Estimates for ideal, clean interfaces

Compound & Method & Remark & Work of separation [J/m²] \\
\hline
Ca3Ti2O7(100) [Cmc2_1]/zirconia(100) [P4_2/nmc] interface & surrogate r2SCAN+rVV10 & - & 1.29 \\
ThGe(100) [Fm-3m]/titanium(10-10) [P6_3/mmc] interface & surrogate r2SCAN+rVV10 & - & 2.86 \\
niobium arsenide (103) [I4_1md]/NbRu(111) [P4/mmm] interface & surrogate r2SCAN+rVV10 & - & 3.44 \\
PrCd(110) [Pm-3m]/zirconium monotelluride (11-20) [P-6m2] interface & surrogate r2SCAN+rVV10 & - & 1.59 \\
gold(110) [Fm-3m]/beryllium silicon nitride (010) [Pna2_1] interface & surrogate r2SCAN+rVV10 & this method failed a lab check: work of separation & 1.38 \\
lithium sulfide (111) [Fm-3m]/cadmium sulfide (0001)B [P6_3mc] interface & surrogate r2SCAN+rVV10 & - & 0.88 \\
tungsten carbide (11-20) [P-6m2]/copper gallium diselenide (103) [I-42d] interface & surrogate r2SCAN+rVV10 & this method failed a lab check: work of separation & 2.44 \\
Fm-3m TaN(100) on P63/mmc GaS(0001) & surrogate r2SCAN+rVV10 & this method failed a lab check: work of separation & 0.99 \\
HfMo2(111) [Fd-3m]/Te4O9(0001) [R-3] interface & surrogate r2SCAN+rVV10 & this method failed a lab check: work of separation & 5.92 \\
Ru5Si3(110) [Pbam]/thallium bismuth sulfide (0001) [R-3m] interface & surrogate r2SCAN+rVV10 & this method failed a lab check: work of separation & 0.9 \\
B13C2(0001) [R-3m]/Zr3Al3C5(0001) [P6_3/mmc] interface & surrogate r2SCAN+rVV10 & - & 3.49 \\
LuIr2(111) [Fd-3m]/Sr3Ti2O7(001) [I4/mmm] interface & surrogate r2SCAN+rVV10 & this method failed a lab check: work of separation & 1.49 \\
chromium aluminum carbide (0001) [P6_3/mmc]/cadmium chloride (0001) [R-3m] interface & surrogate r2SCAN+rVV10 & this method failed a lab check: work of separation & 0.68 \\
LaCuO3(11-20) [R-3c]/chromia(01-12) [R-3c] interface & surrogate r2SCAN+rVV10 & this method failed a lab check: work of separation & 1.32 \\
Al3Sc(111)/calcium oxide (110) & surrogate r2SCAN+rVV10 & this method failed a lab check: a work of adhesion's change between two substrates & 1.88 \\
bismuth indate (110) [Pna2_1]/cesium fluoride (100) [Fm-3m] interface & surrogate r2SCAN+rVV10 & - & 0.51 \\
iron(110) [Im-3m]/Nb2B3(010) [Cmcm] interface & surrogate r2SCAN+rVV10 & - & 4.51 \\
YCu5(11-21) [P6/mmm]/VNi3(112) [I4/mmm] interface & surrogate r2SCAN+rVV10 & - & 3.86 \\
silver(111) [Fm-3m]/bismuth triiodide (01-12) [R-3] interface & surrogate r2SCAN+rVV10 & this method failed a lab check: work of separation & 0.68 \\
P4mm BaTiO3(100) on Pnma SrZrO3(010) & surrogate r2SCAN+rVV10 & - & 3.06 \\
V2B3(010) [Cmcm]/silver sulfate (001) [Fddd] interface & surrogate r2SCAN+rVV10 & this method failed a lab check: work of separation & 2.6 \\
Pnma PtGe(001) on I4/mmm Pt2Si(101) & surrogate r2SCAN+rVV10 & - & 2.41 \\
tantalum phosphide (103) [I4_1md]/RuAl2(001) [Fddd] interface & surrogate r2SCAN+rVV10 & this method failed a lab check: work of separation & 2.8 \\
vanadium phosphide (10-10) [P6_3/mmc]/SrMg(110) [Pm-3m] interface & surrogate r2SCAN+rVV10 & - & 1.94 \\
Im-3m W(111) on P63/mmc AuSn(10-10) & surrogate r2SCAN+rVV10 & - & 3.11 \\
molybdenum disilicide (101) [I4/mmm]/Cr3C(010) [Pnma] interface & surrogate r2SCAN+rVV10 & - & 5.4 \\
iron(100) [Im-3m]/niobium nitride (100) [Fm-3m] interface & surrogate r2SCAN+rVV10 & - & 2.89 \\
YCo5(11-21) [P6/mmm]/cadmium sulfide (10-10) [P6_3mc] interface & surrogate r2SCAN+rVV10 & this method failed a lab check: work of separation & 1.8 \\
hafnium nitride (100) [Fm-3m]/Na3OCl(110) [Pm-3m] interface & surrogate r2SCAN+rVV10 & this method failed a lab check: work of separation & 0.75 \\
beryllium(0001) [P6_3/mmc]/PtTe(0001) [R-3m] interface & surrogate r2SCAN+rVV10 & - & 0.71 \\
Pd4Se(001) [P-42_1c]/molybdenum(100) [Im-3m] interface & surrogate r2SCAN+rVV10 & - & 4.75 \\
neodymium metaborate (10-1) [C2/c]/lead titanate (100) [P4mm] interface & surrogate r2SCAN+rVV10 & - & 1.19 \\